Estimates from a network trained on simulations:

We ran ML-HSE06 + spin-orbit coupling on Al0.6875Ga0.3125As0.875P0.125/ZnSe on GaAs(001) (remark: this method failed a lab check) and found that its electron barrier from Al0.6875Ga0.3125As0.875P0.125 into ZnSe is -0.22 eV.